NiHgCl$_4$ (space group C2/m) by ML-r²SCAN+rVV10 → hole effective mass m$_h$* 2.16 m_0
Al2PbS4 (space group C2/m) by ML-DFT (r2SCAN) → hole effective mass m$_h$* 0.51 m_0
B$_4$Se$_3$SF$_4$ (space group I4cm) by ML-r²SCAN+rVV10 → hole effective mass m$_h$* 0.98 m_0
C$_2$H$_8$NNaO$_6$P$_2$ (space group P$\bar{1}$) by ML-r²SCAN+rVV10 → hole effective mass m$_h$* 14.8 m_0
anhydrous magnesium perchlorate (space group P2$_1$/c) by ML-r²SCAN+rVV10 → hole effective mass m$_h$* 7.7 m_0
Ga$_4$Sc$_3$Na$_3$Se$_6$O$_{24}$ (space group Pna2$_1$) by ML-DFT (r2SCAN) → hole effective mass m$_h$* 9.2 m_0
ScHfVSiO8 (space group I-4m2) by ML-DFT (r2SCAN) → hole effective mass m$_h$* 2.92 m_0
WNiCuO$_6$ (space group P4$_2$nm) by ML-r²SCAN+U → hole effective mass m$_h$* 2.01 m_0
AgRb$_2$Cs$_3$P$_2$ (space group P6$_3$/mmc) by ML-r²SCAN+rVV10 → hole effective mass m$_h$* 1.69 m_0
AlAsTe (space group C2) by ML-DFT (r2SCAN) → hole effective mass m$_h$* 0.66 m_0
InSc$_{11}$Bi$_{12}$O$_{48}$ (space group C2) by ML-DFT (r2SCAN) → hole effective mass m$_h$* 5.6 m_0
Cd(OH)Cl (space group P63mc) by ML-DFT (r2SCAN) → hole effective mass m$_h$* 2.37 m_0
AgLa$_3$GeS$_7$ (space group P6$_3$) by ML-r²SCAN+rVV10, without spin-orbit coupling, averaged at 300 K, over all directions → direction-averaged hole mass 1.57 m_0
C$_{10}$H$_{12}$N$_2$O$_4$Zn (space group P2/c) by ML-r²SCAN+rVV10 → hole effective mass m$_h$* 6.0 m_0
Mg$_2$SbBO$_6$ (space group Cm) by ML-r²SCAN+rVV10 → hole effective mass m$_h$* 3.8 m_0
In3PaCl7 (space group P1) by ML-r²SCAN+rVV10 → hole effective mass m$_h$* 20.0 m_0
BiYO$_2$S (space group P2$_1$/m) by ML-DFT (r2SCAN) → hole effective mass m$_h$* 0.97 m_0
NiRhF5 (space group C2/c) by ML-DFT (r2SCAN) → hole effective mass m$_h$* 6.2 m_0
ZnAl2As2Te (space group Cmc21) by ML-r²SCAN+rVV10 → hole effective mass m$_h$* 0.59 m_0
LiGeO2F (space group Pnma) by ML-r²SCAN+rVV10, averaged at 300 K → direction-averaged hole mass 2.37 m_0
Ba5GeSb2 (space group Pnma) by ML-r²SCAN+rVV10 → hole effective mass m$_h$* 1.33 m_0
C8H6O2N2S4 (space group Pbam) by ML-r²SCAN+rVV10 → hole effective mass m$_h$* 3.10 m_0
Nd$_2$K$_9$SbAs$_4$S$_{20}$ (space group C2/c) by ML-r²SCAN+rVV10 → hole effective mass m$_h$* 6.2 m_0
La$_5$SrF$_{17}$ (space group P1) by ML-DFT (r2SCAN) → hole effective mass m$_h$* 8.3 m_0
K$_2$ZrP$_2$O$_8$ (space group P2$_1$) by ML-DFT (r2SCAN) → hole effective mass m$_h$* 14.8 m_0
ScFeBi$_2$O$_6$ (space group P1) by ML-r²SCAN+U → hole effective mass m$_h$* 2.10 m_0
C4H11BBrF4N (space group P21/m) by ML-r²SCAN+rVV10 → hole effective mass m$_h$* 7.2 m_0
V$_6$Sr$_2$Ba$_4$O$_{21}$ (space group C2/m) by ML-DFT (r2SCAN) → hole effective mass m$_h$* 9.7 m_0
CaKHS (space group R3m) by ML-r²SCAN+rVV10 → hole effective mass m$_h$* 2.87 m_0
Na2Se2O5 (space group P1) by ML-DFT (r2SCAN) → hole effective mass m$_h$* 4.7 m_0
AlGaSb2O8 (space group Fdd2) by ML-r²SCAN+U → hole effective mass m$_h$* 2.28 m_0
Re$_2$HgO$_8$ (space group P$\bar{3}$m1) by ML-DFT (r2SCAN) → hole effective mass m$_h$* 3.3 m_0